the Fe<sub>3</sub>Ru/amorphous SiO<sub>2</sub> interface was studied in ML-DFT-r2SCAN (remark: a learned potential made the glass; this method failed a lab check), where its metal gate effective work function equals 4.31 eV.
Within ML-DFT-r2SCAN, largely disordered ReTl on amorphous HfO2 with 4.5 O/nm² between them (remark: a learned potential made the glass; this method failed a lab check) is found to have a metal gate effective work function of 4.72 eV.
Within ML-DFT-r2SCAN, the crystalline MoZrC<sub>2</sub>/amorphous SiO<sub>2</sub> interface (remark: a learned potential made the glass; this method failed a lab check) is found to have a metal gate effective work function of 3.94 eV.
Within ML-DFT-r2SCAN, the Co<sub>3</sub>Mo/amorphous ZrO<sub>2</sub> interface, with 7 O/nm² at the interface (remark: a learned potential made the glass; this method failed a lab check) is found to have a metal gate effective work function of 4.93 eV.
the crystalline VW/amorphous HfSiO<sub>4</sub> interface, with 4.5 O/nm² at the interface was studied in ML-DFT-r2SCAN (remark: a learned potential made the glass; this method failed a lab check), where its metal gate effective work function equals 4.47 eV.
the largely disordered NbZr/amorphous Al<sub>2</sub>O<sub>3</sub> interface was studied in ML-DFT-r2SCAN (remark: a learned potential made the glass; this method failed a lab check), where its metal gate effective work function equals 3.67 eV.
the crystalline Mo<sub>3</sub>YN<sub>4</sub>/amorphous HfO<sub>2</sub> interface, with 2 O/nm² at the interface was studied in ML-DFT-r2SCAN (remark: a learned potential made the glass; this method failed a lab check), where its metal gate effective work function equals 4.21 eV.
the GaLa/amorphous Al<sub>2</sub>O<sub>3</sub> interface was studied in ML-DFT-r2SCAN (remark: a learned potential made the glass; this method failed a lab check), where its metal gate effective work function equals 3.34 eV.
Within ML-DFT-r2SCAN, the crystalline CuRh/amorphous ZrO<sub>2</sub> interface, with 7 O/nm² at the interface (remark: a learned potential made the glass; this method failed a lab check) is found to have a metal gate effective work function of 5.85 eV.
Within ML-DFT-r2SCAN, the MnZr/amorphous Al<sub>2</sub>O<sub>3</sub> interface (remark: a learned potential made the glass; this method failed a lab check) is found to have a metal gate effective work function of 3.60 eV.
Within ML-DFT-r2SCAN, the NiRu<sub>3</sub>/amorphous HfSiO<sub>4</sub> interface (remark: a learned potential made the glass; this method failed a lab check) is found to have a metal gate effective work function of 4.64 eV.
Within ML-DFT-r2SCAN, the AuLa/amorphous Al<sub>2</sub>O<sub>3</sub> interface (remark: a learned potential made the glass; this method failed a lab check) is found to have a metal gate effective work function of 3.43 eV.